# ML estimates

[ML-r2SCAN] scandium pyrogermanate (Sc2Ge2O7) (space group P21/c, #14): electronic contribution to the dielectric constant = 3.61
[ML-r2SCAN+rVV10] chromium(110) on top of calcium hexaboride-type yttrium hexaboride (111) (remark: this method failed a lab check): W_sep = 3.16 J m-2
[ML-r2SCAN] Ta9V5Sn2Ru6 (space group P312): predicted E_g = 0.00 eV
[ML-r2SCAN+rVV10] H4C3O2 (space group I-4m2, #119): effective hole mass = 4.7 m₀
[ML-r2SCAN] Rb3BaSr2As3O12 (space group P312), (0001) surface: E_vac − E_VBM = 4.73 eV
[ML-HSE06+D3] BaGaSe2 (space group P-6m2): predicted E_g = 0.70 eV
[ML-r2SCAN] barium hafnium arsenide Ba4HfAs4 (space group P42/nmc, #137): r2SCAN high-frequency relative permittivity = 7.73
[ML-HSE06] Rb2ZrSeS2 (150) surface (space group Cmcm, #63), from the bulk band edges: E_vac − E_VBM = 4.85 eV